Neural-network predictions for known or invented materials (not simulated directly):

Q: What does ML-HSE06 with spin–orbit coupling give for the interface of In0.125Al0.5Ga0.375As with MgSTe (37.5% Te), pseudomorphic on AlAs0.25Sb0.75(110) (remark: this method failed a lab check)?
A: The barrier height for holes going from In0.125Al0.5Ga0.375As to MgS0.625Te0.375 is 1.01 eV.

Task: estimate the ML-DFT (r2SCAN) result for a dilute Rh impurity in hexagonal Hf (space group P6/mmm, hexagonal).
Answer: heat of solution with respect to the pure elemental solute -0.27 eV

Q: What does ML-DFT (r2SCAN) give for a neutral vacancy on the tellurium sublattice (VTe) in tetragonal Sr4LaY2Te6 (space group I4/mmm, tetragonal) (Te-rich)?
A: The formation enthalpy is 4.34 eV.

Task: estimate the ML-DFT (r2SCAN) result for the (100) surface of Rb10Na3Li2Sc5F30 (space group Fm-3m) (from the bulk band edges).
Answer: VBM depth below vacuum 7.11 eV

Q: What does ML-r2SCAN+rVV10 give for non-crystalline hafnium-germanium-selenium (36 at.% Hf, 9 at.% Ge and 55 at.% Se) (remark: a learned potential made the glass)?
A: The elastic modulus is 57 GPa.

Q: What does ML-r2SCAN+rVV10 give for the (211) cubic Ag2MgBr4 surface (space group Fd-3m, cubic)?
A: The VBM depth below vacuum is 6.36 eV.

Q: What does ML-r2SCAN with HSE06 band edges give for sulfur-site barium (BaS) in monoclinic CaLaGa3S7 (space group P21, monoclinic) (remark: further charges may be stable)?
A: The E(−/0) - E_VBM is 2.58 eV.

Task: estimate the ML-r2SCAN on a learned potential's paths result for oxygen vacancy hopping in rhombohedral Ra2CdB6O12 (space group R-3, rhombohedral) (ion charge: -2, path: the easiest).
Answer: E_mig 0.80 eV

Task: estimate the ML-r2SCAN with HSE06 band edges result for the Ba–c-BN(001) interface (remark: this method failed a lab check).
Answer: Schottky barrier Φ_n 3.19 eV

Q: What does ML-DFT (r2SCAN) give for SrGe7N10 (space group R3c) (remark: without LO-TO splitting)?
A: The highest optical phonon frequency at Γ is 980 cm⁻¹.

Task: estimate the ML-DFT (r2SCAN) result for orthorhombic AuVO3 (space group Imma, orthorhombic).
Answer: m_h* 1.04 m_0

Task: estimate the ML-DFT (r2SCAN) result for non-crystalline Y27.6Ge8.4La2.3O61.7 (remark: a learned potential made the glass).
Answer: static dielectric constant 16.7